Machine-learning estimates, not calculations

With estimated r2SCAN+rVV10, we obtain for Pnma BaCO3(100) on R-3c GaF3(11-20) an interface separation energy of 1 J/m2.
With estimated r2SCAN+rVV10, we obtain for the hexagonal Mg(10-10)/fcc Pd(100) interface an interface separation energy of 3.98 J/m2.
With estimated r2SCAN+rVV10, we obtain for the Ce(001)/N-ended TaN(11−21) (ε-TaN structure) interface (remark: this method has passed no lab check, and failed one on pairs that react) a work of interfacial separation per unit area of 3.52 J/m2.
Calculations on P63/mmc Mg(0001) on P6/mmm NbAu2(11-20) with estimated r2SCAN+rVV10 yield an interface separation energy of 2.68 J/m2.
With estimated r2SCAN+rVV10, we obtain for the cubic TmAu(111)/hexagonal Nb4AlC3(0001) interface an interface separation energy of 3.2 J/m2.
Calculations on the trigonal ZrS2(0001)/rhombohedral ZnPdF6(0001) interface with estimated r2SCAN+rVV10 yield an interface separation energy of 0.28 J/m2.
With estimated r2SCAN+rVV10, we obtain for the hexagonal ScAl3C3(0001)/palmierite-type Ba3V2O8(0001) interface an interface separation energy of 1.62 J/m2.
Calculations on the MoSi2-type TaNi2(001)/triclinic HfZrO4(110) [baddeleyite (110)] interface with estimated r2SCAN+rVV10 (remark: this method failed a lab check: work of separation) yield an interface separation energy of 1.62 J/m2.
With estimated r2SCAN+rVV10, we obtain for the TaN(10-11) [P-6m2]/rhombohedral GeSb2Te4(0001) interface (remark: this method failed a lab check: work of separation) an interface separation energy of 2.09 J/m2.
Calculations on Fm-3m PtIn2(110) on P4mm BaTiO3(110) with estimated r2SCAN+rVV10 (remark: this method failed a lab check: work of separation) yield an interface separation energy of 0.82 J/m2.
With estimated r2SCAN+rVV10, we obtain for the cubic Si(100)/orthorhombic BiInO3(110) interface an interface separation energy of 1.48 J/m2.
With estimated r2SCAN+rVV10, we obtain for the fcc Cu(111)/rutile IrO2(100) interface an interface separation energy of 2.57 J/m2.
With estimated r2SCAN+rVV10, we obtain for the hexagonal Ti5Si3(10-10)/orthorhombic NiSi(111) interface an interface separation energy of 4.38 J/m2.
With estimated r2SCAN+rVV10, we obtain for the CsCl-type TmTl(111)/rhombohedral Bi2GeTe4(0001) interface (remark: this method failed a lab check: work of separation) an interface separation energy of 1.82 J/m2.
With estimated r2SCAN+rVV10, we obtain for the Cd(0001)/Ti5Si3(10−10) (Mn5Si3 structure) interface (remark: this method has passed no lab check, and failed one on pairs that react) a work of interfacial separation per unit area of 1.68 J/m2.
Calculations on the tetragonal SrHBr(001)/orthorhombic Ca2Si(100) interface with estimated r2SCAN+rVV10 yield an interface separation energy of 0.31 J/m2.
Calculations on the rutile RuO2(100)/tetragonal TaP(001) interface with estimated r2SCAN+rVV10 yield an interface separation energy of 4.77 J/m2.
Calculations on the orthorhombic Mo2C(111)/tetragonal ZnP2(001) interface with estimated r2SCAN+rVV10 (remark: this method failed a lab check: work of separation) yield an interface separation energy of 2.41 J/m2.
With estimated r2SCAN+rVV10, we obtain for the pyrite-type PdSb2(111)/C15 HfMo2(111) interface an interface separation energy of 4.18 J/m2.
With estimated r2SCAN+rVV10, we obtain for P42/mnm Ti2N(210) on R-3m CuAlO2(01-12) (remark: this method failed a lab check: work of separation) an interface separation energy of 2.25 J/m2.
With estimated r2SCAN+rVV10, we obtain for I4/mmm Pt2Si(101) on Pmmn Cu3Ge(001) an interface separation energy of 2.31 J/m2.
Calculations on the B2 TiTc(110)/trigonal HfTe2(0001) interface with estimated r2SCAN+rVV10 yield an interface separation energy of 1.42 J/m2.
With estimated r2SCAN+rVV10, we obtain for the cubic YbHg(111)/bcc W(111) interface an interface separation energy of 2.55 J/m2.
Calculations on the α-Ti3SiC2(0001)/hexagonal Ti5Si3(10-10) interface with estimated r2SCAN+rVV10 yield an interface separation energy of 4.44 J/m2.
With estimated r2SCAN+rVV10, we obtain for the Heusler Co2FeSi(110)/orthorhombic ScGe(010) interface an interface separation energy of 2.89 J/m2.
Calculations on the orthorhombic CaAg(010)/hexagonal MnTe(10-12) interface with estimated r2SCAN+rVV10 (remark: this method failed a lab check: work of separation) yield an interface separation energy of 1.32 J/m2.
Calculations on the tetragonal Ta2B(001)/hexagonal InGaO3(11-20) interface with estimated r2SCAN+rVV10 (remark: this method failed a lab check: work of separation) yield an interface separation energy of 3.34 J/m2.
Calculations on P213 RhSi(100) on P6/mmm MgB2(10-10) with estimated r2SCAN+rVV10 yield an interface separation energy of 2.73 J/m2.
With estimated r2SCAN+rVV10, we obtain for the C15 PrMg2(110)/hexagonal Sm(0001) interface an interface separation energy of 1.99 J/m2.
With estimated r2SCAN+rVV10, we obtain for the tetragonal CoGa3(001)/cubic Ti2C(100) interface an interface separation energy of 3.15 J/m2.
Calculations on the triclinic HfZrO4(001) [baddeleyite (001)]/orthorhombic Y3TaO7(010) interface with estimated r2SCAN+rVV10 yield an interface separation energy of 1.75 J/m2.
Calculations on the NiAs-type RhTe(10-10)/tetragonal AgGaS2(101) interface with estimated r2SCAN+rVV10 (remark: this method failed a lab check: work of separation) yield an interface separation energy of 0.49 J/m2.